Estimates, from a fitted model

Columns: ML-estimated band gap E_g [eV]; ML-estimated Debye temperature [K]; ML-estimated linear thermal expansivity [10⁻⁶/K]; ML-estimated shear modulus μ [GPa]
NaIn0.81Fe0.19O2 = 2.74 440 15 55
Cd0.97Fe0.03SO4 = 5.17 360 10 29.7
Rb3Sb0.96P0.04 (space group P63/mmc) = 0.96 130 39 5.0
SnV2O6 = 1.09 590 8 95
Ag3SnHO2 = 1.95 180 20 14.9
Zr0.95Hf0.05Se2 = 1.10 220 14 23.5
W2.1Ru0.9C10N2O12 = 2.83 240 12 11.1
Dy3AlS6 = 2.92 290 11 33.8
Sr5(AlS4)2 = 3.70 290 14 27.2
Ga0.99Al0.01As = 1.44 340 6.1 46.3
InP6N11 = 4.01 660 5.5 82
BiPTeSe2 = 0.61 170 15 15.0
HoIn2IO4 = 2.88 290 12 37.4
Y4Ni3O10 = 0.76 470 11 67
Cs5SnSb3 = 0.80 110 31 6.0
KSbAs2S6 = 2.08 190 22 10.3
Ga(ClO3)3 = 6.68 270 36 13.7
NiCd2InSe4 = 1.17 190 7.3 16.2
InSeBr = 2.49 150 21 10.3
BiIn2AlS6 (space group P21/m) = 1.75 240 12 22.3
La2.2Nd1.8H16N2O11 = 4.66 370 18 24.3
K2SnGe2Se6 (space group Pna21) = 1.88 170 23 10.0
K1.6Na0.4Hg3Sn2S8 = 2.46 160 18 11.6
Co3Nb6O11 = 0.56 480 7.6 78